Estimates for ideal, clean interfaces

orthorhombic dicobalt silicide (101)/tetragonal Rb₂HgO₂(101); ML-predicted r2SCAN+rVV10 (remark: this method failed a lab check: work of separation); work of separation W_sep: 0.49 J m-2
orthorhombic Pt₂Ge₃(100)/tetragonal dititanium nitride (110); ML-predicted r2SCAN+rVV10; work of separation W_sep: 4.86 J m-2
Sr-terminated strontium hafnate (101) (orthorhombic perovskite structure)/nickel(111) interface; ML-predicted r2SCAN+rVV10 (remark: this method failed a lab check: a work of adhesion's change between two substrates); work of separation W_sep: 1.43 J m-2
Heusler Co₂MnSn(110)/hexagonal Ti₃Se₄(10-10); ML-predicted r2SCAN+rVV10; work of separation W_sep: 1.73 J m-2
D03 LaMg₃(110)/cubic yttrium dodecaboride (110); ML-predicted r2SCAN+rVV10; work of separation W_sep: 3.91 J m-2
cubic YPd₃(100)/tetragonal Ba₃TiS₅(001); ML-predicted r2SCAN+rVV10 (remark: this method failed a lab check: work of separation); work of separation W_sep: 1.37 J m-2
hexagonal vanadium phosphide (10-10)/rhombohedral diyttrium carbide (0001); ML-predicted r2SCAN+rVV10; work of separation W_sep: 2.69 J m-2
R3c BiFeO3(11-20) on R-3m NaTmS2(10-14); ML-predicted r2SCAN+rVV10; work of separation W_sep: 1.08 J m-2
Fm-3m RbF(100) on Pnma SrHfO3(010); ML-predicted r2SCAN+rVV10; work of separation W_sep: 1.76 J m-2
silicon carbide (10−10) (4H structure)/thallium(0001) interface; ML-predicted r2SCAN+rVV10 (remark: this method failed its lab check); work of separation W_sep: 1.56 J m-2
Pm-3m TbZn(100) on Cmcm ZrSi2(001); ML-predicted r2SCAN+rVV10; work of separation W_sep: 2.89 J m-2
hcp osmium(0001)/rhombohedral B₁₃C₂(0001); ML-predicted r2SCAN+rVV10; work of separation W_sep: 5.43 J m-2